# Machine-learning estimates (not simulated directly)

[an ML model of the study of a defect (r2SCAN, against HSE06's band edges)] Zn2PN3 (No. 44), potassium in an interstitial position (K_i) (remark: further charges may be stable): defect formation energy for a midgap Fermi level, minimized over the allowed atomic chemical potentials = 7.8 eV
[ML-r2SCAN with hybrid band edges] amorphous La0.7Si0.3O1.65 on InGaAs2 (remark: a learned potential made the glass; this method failed a lab check): electron tunneling barrier = 3.3 eV
[ML-DFT (r2SCAN)] LaPdSbO6 (No. 163), (10-12) surface plane: IP = 6.0 eV
[ML-r2SCAN+rVV10] Fr3RbMnHg4Te7 (No. 115): shear modulus = 11 GPa
[ML-r2SCAN+rVV10] Pb (001)/MgWO4 (010) (remark: this method failed a lab check): W_sep = 0.3 J/m^2
[ML-hybrid DFT (HSE06)] Be15CrS16 (No. 160): predicted band-gap energy = 1.8 eV
[ML-hybrid DFT (HSE06)] SrMg3Ru4O12 (No. 6): predicted band-gap energy = 0.2 eV
[ML-DFT (r2SCAN)] SrBaV2O7 (No. 142): high-frequency dielectric constant ε∞ = 3.4
[ML-DFT (r2SCAN)] WBeGe (P-6m2): intrinsic resistivity at 300 K = 25 uOhm cm
[ML-r2SCAN with HSE06 band edges] Cd on GaN(000-1) (remark: this method failed a lab check): electron injection barrier = 2.1 eV
[an ML model of the study of a defect (r2SCAN, against HSE06's band edges)] Sm3Cu3Sb4 (I-43d), interstitial Si (remark: further charges may be stable): defect formation energy for a midgap Fermi level, minimized over the allowed atomic chemical potentials = 3.4 eV
[ML-DFT (r2SCAN)] CaIrSn (P4/nmm): predicted band-gap energy = 0.0 eV
[an ML model of a dielectric-dependent hybrid with spin–orbit coupling] Ba0.5Pb0.5TiO3/K0.5Na0.5SbO3 heterojunction, strained to KTa0.75Nb0.25O3 (001) (remark: this method failed a lab check): conduction-band offset (K0.5Na0.5SbO3 minus Ba0.5Pb0.5TiO3) = -1.9 eV
[ML-DFT (r2SCAN)] CaTa2O6 (C2/m), (10-1) surface: surface formation energy = 0.9 J/m^2
[ML-DFT (r2SCAN)] Ba2Si2O5(OH)2·H2O (Fdd2): mh = 8 m0
[ML-r2SCAN with HSE06 band edges] half-Heusler TbPtSb, chromium-on-antimony substitution (CrSb), in the growth that favours it most (remark: further charges may be stable): defect formation energy E^f for a mid-gap Fermi level = 1.7 eV
[ML-DFT (r2SCAN)] SnGeO3 (No. 15) (remark: without LO-TO splitting): highest optical phonon frequency at Γ = 860 1/cm
[ML-r2SCAN+rVV10 with HSE06 band edges] HgCd2Te3 (I-4m2), Hg vacancy (remark: further charges may be stable): ε(-/0) − Ev = 0.2 eV
[ML-r2SCAN with HSE06 band edges] Rh2Ge3Se3 (No. 148), chlorine-on-selenium substitution (ClSe) (remark: further charges may be stable): ε(0/+) − Ev = 0.9 eV
[ML-hybrid DFT (HSE06)] Ca2GeSe3 (No. 173): predicted band-gap energy = 1.9 eV
[ML-DFT (r2SCAN)] Ga2ZnS4 (No. 227), at 300 K: lattice thermal conductivity κ_pure of isotopically pure material = 6 W m⁻¹ K⁻¹
[ML-DFT (r2SCAN)] NbVZn15Re3Pd6 (No. 64): formation enthalpy = -0.2 eV per atom
[ML-r2SCAN+rVV10] K8O3Br2 (No. 12): formation enthalpy = -1.4 eV per atom
[ML-r2SCAN+rVV10] amorphous La44Si41Al15 oxynitride with 11% N (remark: a learned potential made the glass): tensile modulus = 86 GPa
[ML-r2SCAN+rVV10 with HSE06 band edges] D03-ordered Fe3Al (110) deposited on cubic Ge (110), fit 3 (remark: this method failed a lab check): electron injection barrier = 0.5 eV
[ML-DFT (r2SCAN)] Zr2Mo3Ru (No. 194): bulk elastic modulus = 208 GPa
[ML-r2SCAN with HSE06 band edges] AlN (000-1)–Zr2Si interface (remark: this method failed a lab check): electron injection barrier = 2.0 eV
[ML-DFT (r2SCAN)] Sc3Pd8 (No. 12), single Sc ↔ Pd site swap, charge: 0: formation energy of a close antisite pair = 1.5 eV
[ML-r2SCAN+rVV10] Pnma BaCu2Se2(100) on Fm-3m Cu(100), fit 4 (remark: this method failed a lab check): W_sep = 2.0 J/m^2
[ML-DFT (r2SCAN)] LiPdH2 (R-3m), (21-31) surface: electron work function = 3.8 eV
[ML-DFT (r2SCAN)] Ac2O2Se (No. 139) (remark: without LO-TO splitting): highest optical phonon frequency at Γ = 421 1/cm
[an ML model of a learned potential] Ge0.04Si0.12As0.38Te0.28Se0.18 glass: density = 4.4 g/cc